ML estimates for real and hypothetical materials (not simulated directly).

| Formula | Space group | System | Theory | Surface energy γ [J/m^2] |
|---|---|---|---|---|
| (10-11) AuNi2Zn6Ce4Cs2 surface | No. 166 | - | ML-r²SCAN | 0.6 |
| HfZnCr2Sn4 | Cmcm | (110) surface | ML-r²SCAN | 0.8 |
| (210) VCrSr2O6 surface | No. 225 | - | ML-r2SCAN+U | 1.4 |
| (100) ordered CdSb0.5As0.5 surface | No. 14 | - | ML-r²SCAN | 0.4 |
| (111) Zn2PdMg surface | No. 225 | - | ML-r²SCAN | 1.1 |
| (100) TiAu3Te4 surface | No. 215 | - | ML-r2SCAN+rVV10 | 0.4 |
| Pd9Ti12Se8Te16 | R-3m | (0001) surface | ML-r²SCAN | 0.3 |
| (113) Pt3NiSr2Sb4 surface | No. 115 | - | ML-r²SCAN | 0.7 |